Rough figures, taken from calculations and perturbed at random.

If approximate HSE is used for C on N's site next to a vacancy of B in h-BN (P63/mmc) (remark: C_N–v_B(0) can rearrange into a lower defect; C_N–v_B can rearrange into a lower defect; v_B can rearrange into a lower defect), the resulting pair binding energy for neutral defects (positive means attraction) is about 2.3 eV.
The pair binding energy for neutral defects (positive means attraction) for the boron-boron pair (B_C–B_C) in 4H-silicon carbide, according to approximate HSE, is 1.28 eV.
The pair binding energy for neutral defects (positive means attraction) obtained with approximate HSE for the hafnium-germanium pair (Hf_In–Ge_In) in c-indium oxide is about -0.5 eV.
If you need the pair binding energy for neutral defects (positive means attraction) for the magnesium-magnesium pair (Mg_Al–Mg_Al) in α-alumina, approximate HSE gives about 0.56 eV.
Question: For the vacancy-antimony pair (V_O–Sb_Sn) in rutile tin dioxide (P42/mnm), what is the pair binding energy for neutral defects (positive means attraction) in approximate HSE? Answer: 0.71 eV.
The approximate HSE functional places the pair binding energy for neutral defects (positive means attraction) for Ag on Zn's site next to In on Zn's site in wurtzite ZnO (P63mc) at about 1.1 eV.
Entry for B on Ge's site next to N on Ge's site in diamond-cubic Ge (Fd-3m): approximate HSE pair binding energy for neutral defects (positive means attraction) = about 0.37 eV.
Result for the phosphorus-oxygen pair (P_C–O_C) in cubic diamond (carbon), approximate HSE level, pair binding energy for neutral defects (positive means attraction): 3.92 eV.
The approximate HSE data give the pair binding energy for neutral defects (positive means attraction) for the nitrogen-aluminum pair (N_C–Al_Si) in 4H-silicon carbide as about 4.00 eV.
Density functional theory with approximate HSE puts the pair binding energy for neutral defects (positive means attraction) for Ga on Zn's site next to Zn on Ga's site in InGaZnO4 (P2/m, an ordered alloy) at about 3.41 eV.
The approximate HSE data give the pair binding energy for neutral defects (positive means attraction) for the tin-phosphorus pair (Sn_Ge–P_Ge) in zinc-blende Si0.5Ge0.5 (ordered alloy phase) (remark: P_Ge–Sn_Ge(+1) can rearrange into a lower defect; Sn_Ge(0) can rearrange into a lower defect) as 0.29 eV.
When the silicon-carbon pair (Si_Hf–C_O) in monoclinic ordered Hf0.5Zr0.5O2 (Pc, ordered alloy phase) is treated with approximate HSE, the pair binding energy for neutral defects (positive means attraction) is about 1.04 eV.
Approximate HSE | a vacancy of As next to a vacancy of Ga in CuAu-I ordered InGaAs2 (P-4m2, an ordered alloy) (remark: v_Ga can rearrange into a lower defect) | pair binding energy for neutral defects (positive means attraction) | about 2.76 eV
